Please note that all values here are machine-learned estimates of the indicated method's results, not actual calculations or measurements. Some random noise has been added.

The surrogate DFT-r2SCAN value of the dopant segregation energy for a substitutional gallium atom at the plane of contact between Nb and Ge(001) (remark: an idealized interface) is about -0.47 eV.
For the Ti5Ge3/Ge(001) heterointerface hosting indium on the Ge sublattice (remark: an idealized interface), the segregation energy per dopant atom expected from surrogate DFT-r2SCAN is -0.70 eV.
Surrogate DFT-r2SCAN puts the segregation energy per dopant atom for the TaGe2/Ge(110) interface with an interstitial fluorine atom (remark: an idealized interface) at -0.90 eV.
Entry for a single magnesium atom replacing Si at the interface between Ta2Ni and Si(001) (remark: an idealized interface): surrogate DFT-r2SCAN segregation energy (dopant energy at the best interface site minus that inside the semiconductor) = about -3.31 eV.
Surrogate DFT-r2SCAN | interstitial manganese at the plane of contact between a-Ti0.6Zn0.4O1.6 and SiGe(001) (remark: an idealized interface; a learned potential made the glass) | interfacial segregation energy (energy at the preferred interface site, taking the semiconductor interior as zero) | about -0.9 eV
Note on the Ti5Si3 (Mn5Si3 type)/Ge(110) heterointerface hosting an interstitial copper atom (remark: an idealized interface): segregation energy (minimum dopant energy over interface sites minus its energy within the semiconductor) with surrogate DFT-r2SCAN is -2.1 eV.
Surrogate DFT-r2SCAN | an extra ruthenium atom between lattice sites at an interface site in the MoSi2/Ge(110) stack (remark: an idealized interface) | interface segregation energy (lowest-energy interface site minus semiconductor bulk site) | -2.4 eV
The interface segregation energy (lowest-energy interface site minus semiconductor bulk site) for interstitial cobalt at the interface between Ir and Si(110) (remark: an idealized interface), according to surrogate DFT-r2SCAN, is -2.1 eV.
The bulk-to-interface transfer energy (dopant energy at the best interface site minus that in the semiconductor) that surrogate DFT-r2SCAN assigns to substitutional phosphorus at an interface site in the a-Y2O3/SiGe(001) stack (remark: an idealized interface; a learned potential made the glass) is about -1.1 eV.
